crystal	functional	remark	tensile modulus [GPa]
amorphous La<sub>0.73</sub>Te<sub>0.19</sub>Zr<sub>0.08</sub>O<sub>1.635</sub>	ML-r2SCAN+rVV10	a learned potential made the glass	71
amorphous Al<sub>29</sub>Se<sub>64</sub>Te<sub>7</sub>	ML-r2SCAN+rVV10	a learned potential made the glass	26
amorphous Ge17Ga6Te77	ML-r2SCAN+rVV10	a learned potential made the glass	21
Co<sub>17</sub>Fe<sub>67</sub>Hf<sub>5</sub>P<sub>11</sub> glass	ML-r²SCAN	a learned potential made the glass; the modulus is about 15% above a fully relaxed glass's	148
amorphous Si<sub>0.38</sub>Ca<sub>0.35</sub>B<sub>0.27</sub>O<sub>x</sub>N<sub>y</sub> (N/(N+O) = 0.34)	ML-r2SCAN+rVV10	a learned potential made the glass	83
amorphous Co29Fe34Ta29Ga8	ML-r²SCAN	a learned potential made the glass; the modulus is about 15% above a fully relaxed glass's	154
amorphous Ge43Ga5Te52	ML-r2SCAN+rVV10	a learned potential made the glass	29
amorphous Si<sub>0.28</sub>Hf<sub>0.25</sub>Zr<sub>0.26</sub>Al<sub>0.21</sub>O<sub>x</sub>N<sub>y</sub> (N/(N+O) = 0.37)	ML-r2SCAN+rVV10	a learned potential made the glass	147
amorphous Te<sub>0.77</sub>Ba<sub>0.23</sub>O<sub>1.77</sub>	ML-r2SCAN+rVV10	a learned potential made the glass	36
amorphous Si<sub>0.82</sub>Zr<sub>0.18</sub>O<sub>x</sub>N<sub>y</sub> (N/(N+O) = 0.07)	ML-r2SCAN+rVV10	a learned potential made the glass	77
amorphous Zr<sub>0.32</sub>Y<sub>0.29</sub>Ti<sub>0.26</sub>Lu<sub>0.13</sub>O<sub>1.79</sub>	ML-r2SCAN+rVV10	a learned potential made the glass	125
amorphous Ag<sub>34</sub>Se<sub>10</sub>Te<sub>56</sub>	ML-r2SCAN+rVV10	a learned potential made the glass	33
amorphous In45Zn36Ga19 oxide	ML-r2SCAN+rVV10	a learned potential made the glass	103
amorphous B<sub>0.37</sub>La<sub>0.33</sub>Y<sub>0.3</sub>O<sub>x</sub>N<sub>y</sub> (N/(N+O) = 0.25)	ML-r2SCAN+rVV10	a learned potential made the glass	80
amorphous Zn<sub>0.82</sub>Ga<sub>0.14</sub>Si<sub>0.04</sub>O<sub>1.11</sub>	ML-r2SCAN+rVV10	a learned potential made the glass	89
amorphous Si<sub>0.65</sub>Ca<sub>0.26</sub>Al<sub>0.09</sub>O<sub>x</sub>N<sub>y</sub> (N/(N+O) = 0.57)	ML-r2SCAN+rVV10	a learned potential made the glass	137